{"compound": "ordered K0.5Na0.5BiGeO4", "space_group": "P2_1", "method": "ML-r2SCAN+rVV10, without spin-orbit coupling, averaged at 300 K, over all directions", "mean hole mass [mₑ]": 3.9}
{"compound": "Cs2CdS2", "space_group": "Ibam", "method": "ML-r2SCAN+rVV10", "hole mass [m_e]": 2.99}